Estimated by a model fitted to DFT

compound & space group & system & theory & result \\
\hline
SiO2 & - & Hf interstitial [0], α-quartz & estimated HSE06 & migration barrier 1.52 eV \\
SiC & P63mc & interstitial N diffusion, 4H, charge +1 & surrogate r2SCAN & migration barrier 2.41 eV \\
SnO2 & - & C atom at an interstitial site, q = -2, rutile & ML-estimated r2SCAN & long-range migration barrier 1.47 eV \\
Sc2O3 & - & F_O-V_O pair carrying total charge +3, bixbyite & surrogate HSE06 & diffusion barrier 1.04 eV \\
zinc-blende GaP & - & +1 state of interstitial Na atoms & estimated HSE06 & long-range migration barrier 1.04 eV \\
CaF2 & - & -2 state of the interstitial Ge atom, fluorite-type & estimated r2SCAN & rate-limiting migration barrier 1.11 eV \\